Estimates, from a fitted model

For each compound: ML-estimated band gap [electron-volts]; ML-estimated fusion temperature [K]
orthorhombic CuTbBaS3 (space group Pnma): 2.28 1589
Ga1.5Cu0.87Se2.13: 1.71 1242
Cd0.98Be0.02S: 2.51 1622
Ag3AsSe4 (space group Pmn21): 0.97 816
Eu5ZnGa6Se15: 2.08 1303
Lu0.98NSm0.02: 1.67 3146
KFeB3O6: 3.27 1235
InBa2YbTe5: 1.14 1312
Te0.6PbSe0.4: 0.23 1201
CrMgSr2O6: 1.52 1825
CoGe3PPt3Se4: 0.66 1240
TcI3.6Br0.4: 0.83 669
monoclinic Li2In0.9Ga1.1GeSe6 (space group Cc): 2.46 1033
Pb2.7Sr0.3O4: 2.07 1151
SrGd4Ge4O15: 5.23 1853
LiO4GeY: 5.69 1762
RbSb5S8: 1.68 820
La2K2Sb2Se9: 1.48 1059
CaTm2S4: 2.95 1946
InAlS3: 2.85 1231
Nd3LaS6: 2.30 1935
Zr3Sc4O12: 5.20 2515
K3Sn5I3H10: 2.95 409
Cd3PSe4I: 2.33 1027